Surrogate-model predictions for materials that may not exist

MoNi4Ge3 [Cm, no. 8] by ML-r2SCAN → highest plasma frequency 3.1 eV
Au4Sn5GaMg6Y4 [Cmcm, no. 63] by ML-r2SCAN → highest plasma frequency 3.8 eV
Zn2Y2Sr [Cmcm, no. 63] by ML-r2SCAN → highest plasma frequency 3.2 eV
Cu5S2 [Ibam] by ML-r2SCAN → highest plasma frequency 3.9 eV
Cu2La2P [P1, no. 1] by ML-r2SCAN → highest plasma frequency 2.1 eV
ZnCu5Pt6 [C2/m, no. 12] by ML-r2SCAN → highest plasma frequency 6.4 eV
Au3Rh3Sc6Sr2 [P4/nmm, no. 129] by ML-r2SCAN → highest plasma frequency 3.1 eV
Ni2La3 [C2/m, no. 12] by ML-r2SCAN → highest plasma frequency 3.0 eV
Rh4Mn3V [Pmmm, no. 47] by ML-r2SCAN → highest plasma frequency 4.0 eV
Mg3Pt4HfY2 [P-4m2, no. 115] by ML-r2SCAN → highest plasma frequency 3.7 eV
Ni8La3Ca3Ge8 [Immm, no. 71] by ML-r2SCAN → highest plasma frequency 3.6 eV
Mo6V3Ti [P21/m, no. 11] by ML-r2SCAN → highest plasma frequency 5.7 eV
AlCu2InNi4 [R-3m, no. 166] by ML-r2SCAN → highest plasma frequency 6.0 eV
InPt4Ca2Ge3 [P-4m2, no. 115] by ML-r2SCAN → highest plasma frequency 5.2 eV
La2MgTi2 [C2/m] by ML-r2SCAN → highest plasma frequency 2.2 eV
Mn6CaSr2Ge3P3 [P2/m, no. 10] by ML-r2SCAN → highest plasma frequency 2.3 eV
FeLu2C6 [Pbam, no. 55] by ML-r2SCAN → highest plasma frequency 1.7 eV
Ti6C2TeSe3 [P-6m2, no. 187] by ML-r2SCAN → highest plasma frequency 2.7 eV
RhCaLa [Pmma, no. 51] by ML-r2SCAN → highest plasma frequency 2.3 eV
CaScZn2Ga2 [P-3m1] by ML-r2SCAN → highest plasma frequency 4.5 eV
Ir2PdGe [Cmcm, no. 63] by ML-r2SCAN → highest plasma frequency 5.3 eV
CuRh2Mg [I-4m2, no. 119] by ML-r2SCAN → highest plasma frequency 4.6 eV
Pt3Fe3Co2 [Pmmm, no. 47] by ML-r2SCAN → highest plasma frequency 5.9 eV
Au8Sn2Co9Mn3Y [Immm, no. 71] by ML-r2SCAN → highest plasma frequency 4.3 eV